Machine-learning estimates, not calculations

Crystal & Functional & Remark & Work of separation [J/m²] \\
\hline
cubic YP(100) grown on tetragonal Mo$_{2}$N(001) & ML-estimated r²SCAN+rVV10 & - & 1.9 \\
cubic Pt(100) grown on monoclinic TaON(111) & ML-estimated r²SCAN+rVV10 & this method failed a lab check: work of separation & 2.1 \\
tetragonal NiF$_{2}$(100) grown on cubic BaS(100) & ML-estimated r²SCAN+rVV10 & - & 0.76 \\
ThO$_{2}$(111)/CoAl(110) interface & ML-estimated r²SCAN+rVV10 & this method failed a lab check: a work of adhesion's change between two substrates & 1.1 \\
cubic Pt(110) grown on cubic LaBi(100) & ML-estimated r²SCAN+rVV10 & - & 2.9 \\
cubic Mo$_{3}$Si(110) grown on hexagonal Tc(0001) & ML-estimated r²SCAN+rVV10 & - & 5.08 \\
orthorhombic IrSi(010) grown on tetragonal NbP(101) & ML-estimated r²SCAN+rVV10 & - & 3.48 \\
P63/mmc Ti(0001) on P-6m2 WC(10-11) & ML-estimated r²SCAN+rVV10 & - & 5.44 \\